Estimated by a model fitted to DFT

When a nearest-neighbor S$_\text{O}$–v$_\text{O}$ pair in A-La$_{2}$O$_{3}$ is calculated with ML-HSE06 (remark: shallow levels aren't counted), the transition level below conduction band (+2/+1) is 1.28 eV.

We ran ML-HSE06 on a nearest-neighbor B$_\text{C}$–Zn$_\text{Si}$ pair in 3C-SiC (F-43m) and found that its binding energy (positive if they attract) (B_C(-1) + Zn_Si(-1) → B_C–Zn_Si(-2)) is 0.3 eV.

We ran estimated HSE06 on B on Mo's site next to Hf on Mo's site in 2H-MoS2 (P63/mmc) and found that its binding energy (positive if they attract) (Fermi level at the conduction band's bottom) is -1.24 eV.

When interstitial hafnium (Hf$_\text{i}$) diffusion in tetragonal SnO$_{2}$ (P4$_{2}$/mnm) (rutile, doubly positive) is calculated with ML-estimated HSE06, the migration barrier is 1.69 eV.

We ran ML-predicted HSE06 on a nearest-neighbor Sr$_\text{Hf}$–Co$_\text{i}$ pair in ferroelectric orthorhombic HfO$_{2}$ and found that its binding energy (positive if they attract) (between neutral defects) is 5.97 eV.

We ran estimated HSE06 on a nearest-neighbor v$_\text{O}$–v$_\text{Zr}$ pair in monoclinic ZrO$_{2}$ (P2$_{1}$/c) and found that its binding energy (positive if they attract) (v_O(+2) + v_Zr(-1) → v_O–v_Zr(+1)) is 1.83 eV.

When a nearest-neighbor B$_\text{Si}$–Br$_\text{Si}$ pair in diamond cubic Si (Fd-3m) is calculated with ML-HSE06 (remark: shallow levels aren't counted), the transition level above valence band (+2/+1) is 0.63 eV.

When As on Ga's site next to Ta on Ga's site in beta-Ga2O3 (C2/m) is calculated with ML-predicted HSE06 (remark: shallow levels aren't counted), the transition level above valence band (+4/+2) is 2.09 eV.

When interstitial lanthanum (La$_\text{i}$) diffusion in hexagonal WSe$_{2}$ (P6$_{3}$/mmc) (bulk 2H, triply positive) is calculated with ML-predicted r2SCAN, the migration barrier is 1.62 eV.

We ran ML-HSE06 on a nearest-neighbor B$_\text{Hf}$–Ge$_\text{Hf}$ pair in monoclinic HfZrO$_{4}$ (Pc) (ordered alloy) and found that its binding energy (positive if they attract) (B_Hf(-1) + Ge_Hf(0) → B_Hf–Ge_Hf(-1)) is 0.58 eV.

We ran ML-r2SCAN on Au migration by the vacancy mechanism in TiSi2 (Fddd) (C54, on Ti's site, paired with a vacancy of Ti) and found that its migration barrier is 4.57 eV.

When Mg migration by the interstitial mechanism in Ge (Fd-3m) (diamond-cubic, charge 0) is calculated with ML-estimated r2SCAN, the migration barrier is 1.09 eV.

When a nearest-neighbor Al$_\text{In}$–Fe$_\text{In}$ pair in bixbyite In$_{2}$O$_{3}$ (Ia-3) is calculated with ML-estimated HSE06, the binding energy (positive if they attract) (Al_In(0) + Fe_In(0) → Al_In–Fe_In(0)) is -0.01 eV.

When As on In's site next to interstitial Cl in zinc-blende InP (F-43m) is calculated with ML-predicted HSE06 (remark: shallow levels aren't counted), the transition level below conduction band (+1/-1) is 0.29 eV.

We ran ML-estimated HSE06 on a nearest-neighbor Cu$_\text{Si}$–F$_\text{O}$ pair in low quartz (SiO$_{2}$) and found that its binding energy (positive if they attract) (between neutral defects) is 6.65 eV.

When interstitial nickel (Ni$_\text{i}$) diffusion in tetragonal SrTiO$_{3}$ (I4/mcm) (tetragonal, doubly positive) is calculated with ML-predicted r2SCAN, the migration barrier is 2.03 eV.